The numbers that follow are not calculations or measurements: all are machine-learned estimates of what the specified method would give. Some random noise has been added.

For a ruthenium–selenium defect pair (Ru$_{\mathrm{i}}$–Se$_{\mathrm{O}}$) in C-type Sc$_2$O$_3$, the estimated HSE06 hybrid DFT E$_b$ for neutral pair from neutral constituents (energy released on pairing) is 0.2 eV.
System: a H substitutional on O adjacent to a Pt interstitial defect in monoclinic zirconium(IV) oxide (P2<sub>1</sub>/c); functional: estimated HSE06 hybrid DFT; binding energy (positive if they attract) (between neutral defects): 3.0 eV.
Evaluating the complex binding energy (positive means attraction) for neutral pair from neutral constituents for a copper–lithium defect pair (Cu_Zr–Li_Zr) in zircon (ZrSiO₄) with estimated HSE06 hybrid DFT gives about 0.36 eV.
The entry for a complex of a H atom occupying an O lattice site and a Li atom occupying a N lattice site in sinoite (disilicon dinitride oxide) records the estimated HSE06 hybrid DFT binding energy for neutral pair from neutral constituents (positive if bound) as about 0.5 eV.
Density functional theory with estimated HSE06 hybrid DFT puts the binding energy of the complex for neutral pair from neutral constituents (positive if bound) for interstitial F next to interstitial vanadium in zinc-blende GaSb (F-43m) at 1.5 eV.
Checked the estimated HSE06 hybrid DFT E_bind for neutral defects (> 0 is attractive) for H_Te–Sc_Cd in zinc-blende cadmium(II) telluride and got 0.83 eV.
The estimated HSE06 hybrid DFT prediction for the binding energy of the complex (neutral defects, positive if bound) of a Sr–C defect pair (SrZr–CO) in ordered Hf0.5Zr0.5O2 (Pc, ordered alloy structure) is about 2.4 eV.
